Estimated by a model fitted to DFT

Calculations on interstitial F next to interstitial Mn in 4H-SiC with ML-estimated HSE06 yield a binding energy when E_F lies at the conduction band's bottom of 0.56 eV. Calculations on the +4 state of interstitial Hf in InGaAs2 (ordered zinc-blende) with ML-predicted r2SCAN yield a hopping barrier for long-range diffusion of 1.61 eV. Calculations on a complex of the Na interstitial and an interstitial O atom at nearest-neighbour separation in Si-I with ML-predicted HSE06 yield a binding energy (attraction positive) for Na_i(+1) + O_i(0) → Na_i–O_i(+1) of 0.35 eV. Calculations on P on O's site next to W on Hf's site in polar orthorhombic HfO2 with surrogate HSE06 (remark: shallow levels aren't counted) yield an energy of the +7/+5 transition below the conduction band bottom of 4.46 eV. Calculations on S(i) with charge -2 in CdTe (zinc-blende) with ML-estimated r2SCAN yield an activation energy for migration of 1.03 eV. With ML-HSE06, we obtain for S(i) with charge 0 in zinc-blende GaP a diffusion barrier of 1.16 eV. With ML-r2SCAN, we obtain for the -2 state of C_O with a neighbouring V_O in BeO in P63mc (wurtzite) a diffusion barrier of 5.18 eV. With estimated HSE06, we obtain for a Ba_Al substitution paired with Y on the Al site in 2H-AlN a binding energy (positive if they attract) (between neutral defects) of 0.15 eV. Calculations on a single Cl atom replacing C and O substituting for C side by side in diamond (C) with ML-estimated HSE06 (remark: shallow levels aren't counted) yield a +2/+1 thermodynamic level (from VBM) of 0.96 eV. Calculations on a complex of substitutional Cu on the Zr site and the Ba-on-Zr substitution at nearest-neighbour separation in monoclinic ZrO2 in P21/c with ML-estimated HSE06 yield a charge-neutral pair binding energy of 1.76 eV. Calculations on a Mg atom occupying a Mo site beside Li substituting for Mo in 2H-MoS2 with ML-estimated HSE06 (remark: shallow levels aren't counted) yield a transition level above valence band (0/-1) of 0.16 eV. Calculations on Mn on the Hf site paired with Sr in place of one Hf atom in Hf0.5Zr0.5O2 in hafnia's polar orthorhombic form, with Hf and Zr in alternate (001) planes with surrogate HSE06 (remark: shallow levels aren't counted) yield a 0/-1 level, VBM-referenced of 1.34 eV. Calculations on a complex of C replacing a Si atom and a Sc atom occupying a Ge site in SiGe, ordered as zinc blende (the real alloy is random) with ML-HSE06 yield an energy released by the reaction C_Si(0) + Sc_Ge(-1) → C_Si–Sc_Ge(-1) of 0.67 eV. With ML-HSE06, we obtain for a complex of substitutional fluorine on the nitrogen sublattice and a tin atom occupying a gallium site in wurtzite GaN (remark: shallow levels aren't counted) a E(+3/+1) − E_VBM of 1.44 eV. Calculations on the F_O-Nb_Si pair in α-quartz SiO2 with estimated HSE06 yield a binding energy (positive if they attract) (F_O(-1) + Nb_Si(-1) → F_O–Nb_Si(-2)) of 0.42 eV. With surrogate HSE06, we obtain for a nearest-neighbor pair of germanium substituting for indium and gallium replacing an oxygen atom in bixbyite In2O3 (remark: shallow levels aren't counted) a (+2/+1) level measured from the valence band maximum of 1.83 eV.